Estimated by a model fitted to DFT

Calculations on Cd(0001) on CdF2(111) (fluorite structure) with ML-estimated r2SCAN+rVV10 (remark: this method failed a lab check: a work of adhesion's change between two substrates) yield a work of separation of 0.61 J/m².
Calculations on the Sr2TiO4 (001) (I4/mmm)/AgScSe2 (10-14) (P-3m1) interface with ML-estimated r2SCAN+rVV10 yield a work of separation of 0.86 J/m².
With ML-estimated r2SCAN+rVV10, we obtain for the Au (110) (Fm-3m)/SiO2 (100) (P41212) interface (remark: this method failed a lab check: work of separation) a work of separation of 1.7 J/m².
Calculations on P63/mmc MnBi(10-10) on I41/amd TiO2(101) with ML-estimated r2SCAN+rVV10 (remark: this method failed a lab check: work of separation) yield a work of separation of 0.41 J/m².
Calculations on the Ag (100) (Fm-3m)/Cu2S (101) (P43212) interface with ML-estimated r2SCAN+rVV10 (remark: this method failed a lab check: work of separation) yield a work of separation of 1.35 J/m².
With ML-estimated r2SCAN+rVV10, we obtain for the HfTe3 (001) (P21/m)/BiTi8O7 (010) (Cmmm) interface a work of separation of 1.32 J/m².
Calculations on the Ir3Ge7 (110) (Im-3m)/HfMo2 (110) (Fd-3m) interface with ML-estimated r2SCAN+rVV10 yield a work of separation of 3.98 J/m².
Calculations on the BaTiO3 (100) (Amm2)/NaInSe2 (10-14) (R-3m) interface with ML-estimated r2SCAN+rVV10 yield a work of separation of 1.09 J/m².
With ML-estimated r2SCAN+rVV10, we obtain for R-3c Al2O3(0001) on P-3m1 Pr2O2S(0001) a work of separation of 1.81 J/m².
With ML-estimated r2SCAN+rVV10, we obtain for the CoB (001) (Pnma)/Si (111) (Fd-3m) interface (remark: this method failed a lab check: work of separation) a work of separation of 3.53 J/m².
Calculations on P63/mcm Hf5Ge3(0001) on Pnma ZrGe(001) with ML-estimated r2SCAN+rVV10 yield a work of separation of 3.08 J/m².
Calculations on Pm-3n Nb3Pt(100) on Im-3m Na(100) with ML-estimated r2SCAN+rVV10 yield a work of separation of 1.45 J/m².